# Machine-learning estimates for known or invented materials (not calculations)

We ran ML-r²SCAN on triclinic Mg3 O19 Pd2 W3 Y2 in P1̄, no. 2 and found that its optical dielectric constant calculated with r2SCAN is 5.27.

When a substitutional Te impurity at the N site (Te_N) in cubic N2 Si1 in Pa3̄, no. 205 is calculated with ML-HSE (remark: further charges may be stable), the ε(0/+) − Ev is 3.58 eV.

When a substitutional W impurity at the Nb site (W_Nb) in tetragonal Ga1 Nb1 O6 Sr2 in I4/m, no. 87 is calculated with ML-r2SCAN with HSE06 band edges (remark: further charges may be stable), the ε(−/0) − Ev is 4.41 eV.

We ran an ML model of the study of a defect (r2SCAN, against HSE06's band edges) on a substitutional P impurity at the Si site (P_Si) in orthorhombic Al5 Be2 N9 Si2 in C222₁, no. 20 (remark: further charges may be stable) and found that its ΔEf of the defect at midgap under optimal growth conditions for its formation is -0.18 eV.